Surrogate-model predictions

| Formula | Space group | Case | Theory | Result |
|---|---|---|---|---|
| 2H-MoS2 | P63/mmc | substitutional Re on the Mo site directly beside the F-on-S substitution | estimated HSE06 | binding energy (attraction positive) for F_S(-1) + Re_Mo(0) → F_S–Re_Mo(-1) 0.37 eV |
| cubic BAs | F-43m | Zn at a site normally held by B next to C substituting for As | surrogate HSE06 | neutral complex dissociation energy 1.32 eV |
| α-Al2O3 | - | single Li interstitial directly beside the Lu-on-Al substitution | ML-HSE06 | binding energy with the Fermi level at the conduction band's bottom 1.05 eV |
| tetragonal SrTiO3 | - | substitutional La on the Sr site next to Cd on the Ti sublattice | estimated HSE06 | complex binding energy for total charge -1 -0.01 eV |
| rhombohedral LaAlO3 | R-3c | substitutional Mo on the La site next to Na on the La sublattice | ML-estimated HSE06 | energy lowering upon pairing, Mo_La(+3) + Na_La(0) → Mo_La–Na_La(+3) 0.34 eV |
| ferroelectric orthorhombic HfO2 | - | Ti substituting for Hf paired with a W_Hf substitution | ML-HSE06 | E_B (neutral) 0.13 eV |
| zinc-blende GaAs | - | Nb-on-Ga substitution next to one B atom in place of a host Ga atom | ML-predicted HSE06 | binding energy of the 0 complex 0.07 eV |
| wurtzite ZnO | - | nearest-neighbor pair of a zinc interstitial and carbon in place of one zinc atom | ML-HSE06 | binding energy for C_Zn(+2) + Zn_i(+2) → C_Zn–Zn_i(+4) -0.75 eV |
| germanium | - | Zn_Ge substitution beside As at a Ge site | ML-predicted HSE06 | binding energy (positive if they attract) (As_Ge(+1) + Zn_Ge(-2) → As_Ge–Zn_Ge(-1)) 0.87 eV |
| 3C-SiC | - | N occupying one C site adjacent to Be on the Si sublattice | estimated HSE06 | pair binding energy for a Fermi level at mid-gap 1.68 eV |
| wurtzite GaN | - | nearest-neighbour configuration of Na at an interstitial site and one Sc atom in place of a host Ga atom | ML-HSE06 | pair binding energy at total charge +1 0.11 eV |
| quartz-type GeO2 | - | one P atom in place of a host Ge atom in the first coordination shell of Zr on the Ge sublattice | ML-predicted HSE06 | fixed-charge binding energy for P_Ge(+1) + Zr_Ge(0) → P_Ge–Zr_Ge(+1) 0.38 eV |